Estimated by a model fitted to DFT

Formula & Symmetry & System & Functional & Remark & Result \\
\hline
monoclinic hafnium dioxide & P21/c & scandium–tantalum defect pair (Sc_Hf–Ta_Hf) & surrogate HSE06 hybrid DFT & - & binding energy (neutral defects, energy cost of separating the pair) 4.29 eV \\
α-quartz silicon(IV) oxide & - & beryllium–hafnium defect pair (Be_Si–Hf_Si) & ML-HSE06 hybrid DFT & shallow levels aren't counted & ε(-/2-) − E_v 3.35 eV \\
monoclinic gallia & - & silicon–beryllium defect pair (Si_Ga–Be_i) & estimated HSE06 hybrid DFT & - & binding energy ((Si_Ga–Be_i)⁺ from Si_Ga⁺ + Be_i⁰, energy cost of separating the pair) 0.06 eV \\
rutile germanium oxide & - & cadmium–yttrium defect pair (Cd_Ge–Y_Ge) & ML-estimated HSE06 hybrid DFT & - & binding energy ((Cd_Ge–Y_Ge)⁻ from Cd_Ge⁰ + Y_Ge⁻, energy cost of separating the pair) 0.58 eV \\